Surrogate-model predictions

{"formula": "c-Si", "case": "complex of the Li interstitial and substitutional O on the Si site at nearest-neighbour separation", "xc": "ML-HSE06", "remark": "shallow levels aren't counted", "+1/0 level relative to the VBM [eV]": 0.65}
{"formula": "3C-silicon carbide", "sg": "F-43m, #216", "case": "substitutional vanadium on the C site neighboring substitutional P on the Si site", "xc": "ML-estimated HSE06", "remark": "shallow levels aren't counted", "(2+/+) thermodynamic transition level above the valence band edge [eV]": 1.13}
{"formula": "zinc-blende ZnSe", "sg": "F-43m", "case": "one Ag atom in place of a host Zn atom directly beside the Cl-on-Se substitution", "xc": "estimated HSE06", "remark": "shallow levels aren't counted", "energy of the +1/0 transition above the valence band top [eV]": 0.07}
{"formula": "wurtzite GaN", "case": "C on Ga's site next to interstitial Fe", "xc": "estimated HSE06", "remark": "shallow levels aren't counted", "position of the +3/+2 level above the VBM [eV]": 0.93}
{"formula": "α-quartz GeO2", "sg": "P3121", "case": "Ga-on-Ge substitution and a single Ni interstitial on neighbouring sites", "xc": "ML-estimated HSE06", "remark": "shallow levels aren't counted", "thermodynamic charge transition level (+1/0) from the valence band [eV]": 3.23}
{"formula": "HfSiO4", "sg": "I41/amd", "case": "Ta_Si substitutional defect with the K_i defect as its nearest neighbour", "xc": "ML-estimated HSE06", "remark": "shallow levels aren't counted", "(+2/+1) level measured from the valence band maximum [eV]": 5.05}
{"formula": "β-Si3N4", "case": "Si vacancy immediately neighbouring B occupying one Si site", "xc": "ML-HSE06", "remark": "shallow levels aren't counted", "0/-1 thermodynamic level (from VBM) [eV]": 1.34}
{"formula": "diamond-cubic Ge", "sg": "Fd-3m", "case": "P on Ge's site next to interstitial Fe", "xc": "estimated HSE06", "remark": "shallow levels aren't counted", "ε(+2/+1) − E_V [eV]": 0.14}
{"formula": "β-Ga2O3", "case": "Cl substituting for O directly beside Li at a site normally held by Ga", "xc": "surrogate HSE06", "remark": "shallow levels aren't counted", "transition level above valence band (+2/+1) [eV]": 0.63}
{"formula": "cubic Sc2O3", "sg": "Ia-3", "case": "Sn occupying one Sc site as a nearest neighbour of one C atom in place of a host O atom", "xc": "ML-estimated HSE06", "remark": "shallow levels aren't counted", "thermodynamic charge transition level (+1/0) from the valence band [eV]": 2.85}
{"formula": "HfO2", "sg": "Pca21", "case": "Mg substituting for Hf paired with Re substituting for Hf", "xc": "ML-HSE06", "remark": "shallow levels aren't counted", "thermodynamic -2/-3 level above the valence band [eV]": 4.94}
{"formula": "wurtzite AlN", "case": "As atom occupying a N site next to a N_i interstitial", "xc": "estimated HSE06", "remark": "shallow levels aren't counted", "thermodynamic +1/0 level above the valence band [eV]": 2.39}